Approximate values: calculated results with some random noise added.

Note that the approximate r²SCAN lowest energy found relative to the nearest pair (charge +2, 4.14 Å apart) for Cl on Se's site next to Re on W's site in 2H-WSe2 (P63/mmc) is about -0.18 eV.
This section concerns vacancy-assisted diffusion of substitutional Ti on Cu sites in Cu (Fm$\bar{3}$m, fcc), whose solute-vacancy binding energy (positive if they attract) in approximate r²SCAN is 0.08 eV.
Evaluating the migration barrier (along [0 1 0]) for Cu interstitial migration in yttrium fluoride YF$_{3}$ (Pnma, orthorhombic, +2 charge state, unpaired electrons: 1) with approximate HSE06 gives 1.66 eV.
The approximate HSE06 number for the segregation energy (from the interior of AlN) of Cd in place of Al or Ga at the interface of AlN on GaN(0001) (2.85×10¹⁴ per cm²) is about -0.11 eV.
